Surrogate-model predictions

monoclinic HfO2, In atom occupying a Hf lattice site neighboring a Cu atom occupying a Hf lattice site; ML-predicted HSE; pairing energy (neutral defects, energy cost of separating the pair) 0.98 eV